{"compound": "TiSnB2O3N2", "space_group": "P312", "method": "ML-r2SCAN + spin-orbit coupling", "valence spin splitting [meV]": 0.15}
{"compound": "Sr6CaZr(BO3)6", "space_group": "R-3, no. 148", "method": "ML-DFT (r2SCAN)", "widest phonon gap [cm-1]": 231}